cesium thallium fluoride CsTl3F4 (space group Cmmm) / ML-r²SCAN+rVV10 / effective mass (holes) 0.8 m_0
cesium sodium gadolinium bromide Cs2NaGdBr6 (space group P-421m) / ML-r²SCAN+rVV10 / effective mass (holes) 3.1 m_0
lithium yttrium neptunium telluride Li2YNpTe4 (space group P2/m) / ML-r²SCAN+rVV10 / effective mass (holes) 0.7 m_0
Cs3Cd2F7 (space group I4/mmm) / ML-r2SCAN / effective mass (holes) 2.1 m_0
yttrium silver sulfide YAgS2 (space group P-3m1) / ML-r²SCAN+rVV10 / effective mass (holes) 0.7 m_0
CaP2GeS4 (space group I222) / ML-r²SCAN+rVV10 / effective mass (holes) 0.8 m_0
lithium nickel osmium oxide Li3Ni2OsO6 (space group C2/m) / ML-r²SCAN+U / effective mass (holes) 4 m_0
H9C10NO3 (space group Pnnm) / ML-r²SCAN+rVV10 / effective mass (holes) 6 m_0
barium magnesium zinc fluoride Ba6Mg2ZnF18 (space group C2/m) / ML-r2SCAN / effective mass (holes) 16 m_0
Sr3Ca6V2Zn3Sb6O8 (space group Imm2) / ML-r²SCAN+rVV10 / effective mass (holes) 0.5 m_0
francium potassium iron sulfide Fr3KFe2S8 (space group P-3m1) / ML-r²SCAN+U / effective mass (holes) 4 m_0
rubidium silver gold antimonide Rb4AgAuSb2 (space group C2/m) / ML-r²SCAN+rVV10 / effective mass (holes) 2.4 m_0
barium strontium bismuth sulfide Ba2Sr2Bi2S (space group I4/mmm) / ML-r²SCAN+rVV10 / effective mass (holes) 0.5 m_0
NbInMo2Au2S6 (space group C2/c) / ML-r2SCAN / effective mass (holes) 0.8 m_0
Tl2CuP4O12 (space group F-43m) / ML-r2SCAN / effective mass (holes) 5 m_0
C24H22O4 (space group P-1) / ML-r²SCAN+rVV10 / effective mass (holes) 8 m_0